Neural-network predictions

When WP2/Si (100) is calculated with ML-r2SCAN, the interfacial energy σ is 1.4 J m⁻².

When VRh/SiGe (100) is calculated with ML-r2SCAN, the interfacial energy σ is -0.2 J m⁻².